Surrogate-model predictions

When Au(111) on a WSi2(001) substrate is calculated with ML-r²SCAN+rVV10 (remark: this method has passed no lab check, and failed one on pairs that react), the work of separation is 2.58 J/m^2. We ran ML-r²SCAN+rVV10 on Pm-3m Cu3Au(111) on Fd-3m Ge(111) (remark: this method failed a lab check: work of separation) and found that its work of separation is 2.23 J/m^2. When W(110) on an O-terminated PdCoO2(0001) substrate is calculated with ML-r²SCAN+rVV10 (remark: this method has passed no lab check, and failed one on pairs that react), the work of separation is 4.35 J/m^2. We ran ML-r²SCAN+rVV10 on LaMg2(110) [Fd-3m] covered by TiW(100) [Fd-3m] [bcc (100)] and found that its work of separation is 2.34 J/m^2.